crystal	functional	remark	E_c(InAs0.9375P0.0625) - E_c(Al0.9375Ga0.0625As) [eV]
Al0.9375Ga0.0625As/InAs0.9375P0.0625 on GaAs(001)	ML-HSE06+SOC	this method failed a lab check	-0.75